Surrogate-model predictions

At the surrogate r2SCAN+rVV10 level, P4/mmm TiAl(001) on R32 Ni3Se2(11-20) shows a work of separation of 4.3 J/m².
According to surrogate r2SCAN+rVV10, B-ended aluminium diboride-type MgB<sub>2</sub> (10−14) covered by CuPd (110) (remark: this method has passed no lab check, and failed one on pairs that react) has a work of separation of 2.9 J/m².
According to surrogate r2SCAN+rVV10, ferroelectric orthorhombic ZrO<sub>2</sub> (100) grown on cubic CsHgF<sub>3</sub> (100) has a work of separation of 1.4 J/m².
According to surrogate r2SCAN+rVV10, orthorhombic Cu<sub>3</sub>Sn (001) grown on trigonal La<sub>2</sub>O<sub>3</sub> (0001) (remark: this method failed a lab check: work of separation) has a work of separation of 0.6 J/m².
At the surrogate r2SCAN+rVV10 level, orthorhombic Rh<sub>2</sub>O<sub>3</sub> (001) grown on pyrochlore Ca<sub>2</sub>Nb<sub>2</sub>O<sub>7</sub> (110) shows a work of separation of 1 J/m².
According to surrogate r2SCAN+rVV10, hexagonal Nb<sub>3</sub>Se<sub>4</sub> (11-20) grown on hexagonal Ti<sub>3</sub>Se<sub>4</sub> (11-20) has a work of separation of 1.6 J/m².
According to surrogate r2SCAN+rVV10, cubic Mo<sub>3</sub>Ge (100) grown on cubic Nb<sub>3</sub>Ge (100) has a work of separation of 4.8 J/m².
According to surrogate r2SCAN+rVV10, X2 oxyorthosilicate-type Y<sub>2</sub>SiO<sub>5</sub> (−111) covered by Pd (111) (remark: this method failed a lab check: a work of adhesion's change between two substrates) has a work of separation of 1.2 J/m².
At the surrogate r2SCAN+rVV10 level, cubic Ge (111) grown on tetragonal BaHI (001) shows a work of separation of 0.4 J/m².
According to surrogate r2SCAN+rVV10, tetragonal FePt (001) grown on rhombohedral Zr<sub>3</sub>O (10-11) has a work of separation of 4.3 J/m².
According to surrogate r2SCAN+rVV10, hexagonal Ti<sub>2</sub>AlC (0001) grown on L12 VIr<sub>3</sub> (111) has a work of separation of 5.7 J/m².
At the surrogate r2SCAN+rVV10 level, Pnma Ir2Si(001) on P6/mmm HfB2(0001) shows a work of separation of 5.7 J/m².